{"formula": "Sc2CF2", "sg": "P-3m1", "case": "Mg-on-Sc substitution (Mg_Sc)", "xc": "ML-r2SCAN+rVV10 with HSE06 band edges", "remark": "further charges may be stable", "acceptor ionization energy (0/1-) [eV]": 0.41}
{"formula": "CdIn2Te4 (cadmium indium telluride)", "sg": "I-4", "case": "Si-on-In substitution (Si_In)", "xc": "ML-DD-RSH-CAM", "remark": "further charges may be stable", "acceptor ionization energy (0/1-) [eV]": 1.79}
{"formula": "K2NiSnSe4", "sg": "I4/mcm", "case": "P-on-Se substitution (P_Se)", "xc": "ML-r2SCAN with HSE06 band edges", "remark": "further charges may be stable", "acceptor ionization energy (0/1-) [eV]": 1.39}
{"formula": "Ba2TiO4 (barium orthotitanate)", "sg": "P21/c", "case": "Cl-on-O substitution (Cl_O)", "xc": "ML-r2SCAN with HSE06 band edges", "remark": "further charges may be stable", "acceptor ionization energy (0/1-) [eV]": 5.08}
{"formula": "ZnMnSe2", "sg": "R3m", "case": "vacancy on the Mn sublattice (V_Mn)", "xc": "ML-HSE06 hybrid DFT", "remark": "further charges may be stable", "acceptor ionization energy (0/1-) [eV]": 0.66}
{"formula": "Gd2Hf2O7", "sg": "C2/m", "case": "V on Hf's site", "xc": "ML-r2SCAN with HSE06 band edges", "remark": "further charges may be stable", "acceptor ionization energy (0/1-) [eV]": 3.92}
{"formula": "Ca3Ga2N4", "sg": "C2/c", "case": "Ca-on-Ga antisite defect (Ca_Ga)", "xc": "ML-r2SCAN with HSE06 band edges", "remark": "further charges may be stable", "acceptor ionization energy (0/1-) [eV]": 0.60}
{"formula": "AcYO3", "sg": "Pnma", "case": "vacancy on the O sublattice (V_O)", "xc": "ML-r2SCAN with HSE06 band edges", "remark": "further charges may be stable", "acceptor ionization energy (0/1-) [eV]": 5.48}
{"formula": "CaBi2S4", "sg": "Pnma", "case": "Li-on-Ca substitution (Li_Ca)", "xc": "ML-HSE06 hybrid DFT", "remark": "further charges may be stable", "acceptor ionization energy (0/1-) [eV]": 0.03}
{"formula": "Bi2O3 (bismuth trioxide)", "sg": "P-43m", "case": "vanadium-on-Bi substitution", "xc": "ML-HSE06 hybrid DFT", "remark": "further charges may be stable", "acceptor ionization energy (0/1-) [eV]": 2.82}
{"formula": "NH4CsF2", "sg": "Pnma", "case": "O-on-F substitution (O_F)", "xc": "ML-HSE06 hybrid DFT", "remark": "further charges may be stable", "acceptor ionization energy (0/1-) [eV]": 4.00}
{"formula": "Pb2(LaO3)Br", "sg": "P321", "case": "interstitial Br", "xc": "ML-r2SCAN with HSE06 band edges", "remark": "further charges may be stable", "acceptor ionization energy (0/1-) [eV]": 1.04}
{"formula": "Ca2Hf7O16", "sg": "R-3", "case": "vanadium-on-Hf substitution", "xc": "ML-r2SCAN with HSE06 band edges", "remark": "further charges may be stable", "acceptor ionization energy (0/1-) [eV]": 3.22}
{"formula": "PtSe", "sg": "P42/mbc", "case": "As-on-Se substitution (As_Se)", "xc": "ML-r2SCAN with HSE06 band edges", "remark": "further charges may be stable", "acceptor ionization energy (0/1-) [eV]": 0.13}
{"formula": "Ga3YN4", "sg": "P-43m", "case": "vacancy on the Ga sublattice (V_Ga)", "xc": "ML-HSE06 hybrid DFT", "remark": "further charges may be stable", "acceptor ionization energy (0/1-) [eV]": 1.59}
{"formula": "Ca2ZnO3", "sg": "Cmc21", "case": "Li-on-Ca substitution (Li_Ca)", "xc": "ML-HSE06 hybrid DFT", "remark": "further charges may be stable", "acceptor ionization energy (0/1-) [eV]": 0.75}
{"formula": "SrLa2Se4", "sg": "Fddd", "case": "La-on-Sr antisite defect (La_Sr)", "xc": "ML-HSE06 hybrid DFT", "remark": "further charges may be stable", "acceptor ionization energy (0/1-) [eV]": 2.64}
{"formula": "Ba2SiSe4", "sg": "P21/m", "case": "Al-on-Si substitution (Al_Si)", "xc": "ML-r2SCAN+rVV10 with HSE06 band edges", "remark": "further charges may be stable", "acceptor ionization energy (0/1-) [eV]": 0.76}
{"formula": "BiSbO3", "sg": "P2/m", "case": "N-on-O substitution (N_O)", "xc": "ML-r2SCAN+rVV10 with HSE06 band edges", "remark": "further charges may be stable", "acceptor ionization energy (0/1-) [eV]": 0.82}
{"formula": "Sr2BiAlS5", "sg": "Cmc21", "case": "Sb-on-S substitution (Sb_S)", "xc": "ML-r2SCAN with HSE06 band edges", "remark": "further charges may be stable", "acceptor ionization energy (0/1-) [eV]": 1.09}
{"formula": "BeGeN2", "sg": "I-42d", "case": "Pt on Ge's site", "xc": "ML-r2SCAN with HSE06 band edges", "remark": "further charges may be stable", "acceptor ionization energy (0/1-) [eV]": 2.77}
{"formula": "ordered ZnSnAs1.5P0.5", "sg": "C2", "case": "Cr-on-Sn substitution (Cr_Sn)", "xc": "ML-r2SCAN+rVV10 with HSE06 band edges", "remark": "further charges may be stable", "acceptor ionization energy (0/1-) [eV]": 0.58}
{"formula": "Li2PbTeO6", "sg": "R-3", "case": "vanadium-on-Pb substitution", "xc": "ML-r2SCAN+rVV10 with HSE06 band edges", "remark": "further charges may be stable", "acceptor ionization energy (0/1-) [eV]": 2.99}
{"formula": "Bi6TeO12", "sg": "P-1", "case": "vacancy on the O sublattice (V_O)", "xc": "ML-r2SCAN with HSE06 band edges", "remark": "further charges may be stable", "acceptor ionization energy (0/1-) [eV]": 2.68}